Surrogate-model predictions for materials that may not exist (not calculations):

ML-r2SCAN run on Ti3GeO (space group Cmcm) finished: bulk modulus = 175 GPa
ML-PBEsol run on GaTaO4 (space group I41md) finished: bulk modulus = 220 GPa
ML-r2SCAN run on CsLiPbF6 (space group P312) finished: bulk modulus = 23.0 GPa
ML-r2SCAN run on Cu2Ga12Zn12MgY4 (space group Immm) finished: bulk modulus = 87 GPa
ML-r2SCAN run on CuV4Zr9 (space group P6_3/mmc) finished: bulk modulus = 98 GPa
ML-r2SCAN run on Ra6LaEuB6O18 (space group P-1) finished: bulk modulus = 70 GPa
ML-r2SCAN run on SnCu2Pd8 (space group C2/m) finished: bulk modulus = 173 GPa
ML-r2SCAN run on Cd2Ti4C3 (space group P4/nmm) finished: bulk modulus = 135 GPa
ML-r2SCAN run on Al3IrRhVZr3 (space group P-6) finished: bulk modulus = 146 GPa
ML-r2SCAN run on VMnCoSi (space group P6mm) finished: bulk modulus = 201 GPa
ML-r2SCAN run on Ti2ON2 (space group Cmc2_1) finished: bulk modulus = 165 GPa
ML-r2SCAN run on Co2Ti2GeSi (space group Pm) finished: bulk modulus = 180 GPa